Estimates from a network trained on simulations for materials that may not exist:

* orthorhombic HNa3O2 [Pnma]: ML-r²SCAN static relative permittivity 7.4
* B in an hcp Co matrix (T = 600 K): ML-r²SCAN intergranular segregation free energy -1.31 eV
* Pm-3m SrZrO3(100) on P-4m2 Ga2AsP(100) [zincblende (110)]: ML-r2SCAN+rVV10 with HSE06 band edges valence band discontinuity ΔEv (positive if higher in SrZrO3) -2.34 eV
* orthorhombic Mg3OTe2 [Pnma]: ML-r2SCAN+rVV10 effective mass (holes) 0.73 m_e